* GaTi/HfO₂: ML-r²SCAN (remark: a learned potential made the glass) unrelaxed work of separation 2.26 J/m²
* Ti₃Sr/HfO₂: ML-r²SCAN (remark: a learned potential made the glass) unrelaxed work of separation 2.87 J/m²
* largely disordered LuTi/ZrO₂: ML-r²SCAN (remark: a learned potential made the glass) unrelaxed work of separation 5.19 J/m²
* Sb₃Ca/ZrO₂: ML-r²SCAN (remark: a learned potential made the glass) unrelaxed work of separation 1.47 J/m²
* crystalline Mo₃AlC₄/HfO₂: ML-r²SCAN (remark: a learned potential made the glass) unrelaxed work of separation 1.96 J/m²
* Mg3Mo on amorphous HfSiO4: ML-r²SCAN (remark: a learned potential made the glass) unrelaxed work of separation 1.41 J/m²
* crystalline MoTiC2 on amorphous ZrO2: ML-r²SCAN (remark: a learned potential made the glass) unrelaxed work of separation 1.48 J/m²
* crystalline Zr₃Y/Al₂O₃, with 2 O/nm² at the interface: ML-r²SCAN (remark: a learned potential made the glass) unrelaxed work of separation 3.67 J/m²
* Pt3Ru on amorphous HfO2: ML-r²SCAN (remark: a learned potential made the glass) unrelaxed work of separation 1.64 J/m²
* TaSi₃/Al₂O₃: ML-r²SCAN (remark: a learned potential made the glass) unrelaxed work of separation 1.32 J/m²
* crystalline Ti₃Ru/HfO₂, with 2 O/nm² at the interface: ML-r²SCAN (remark: a learned potential made the glass) unrelaxed work of separation 4.25 J/m²
* largely disordered Ti₃Sc/Al₂O₃: ML-r²SCAN (remark: a learned potential made the glass) unrelaxed work of separation 4.66 J/m²